Values estimated by a neural network:

At the ML-r²SCAN+U level, MnSc2IrO8 in Cmmm shows a predicted band gap of 0.07 eV. At the ML-r²SCAN+rVV10 with HSE06 band edges level, Fm-3m Co2FeAl(110) on Fm-3m PbSe(110) (remark: this method failed a lab check) shows a Schottky barrier Φ_n of -0.33 eV.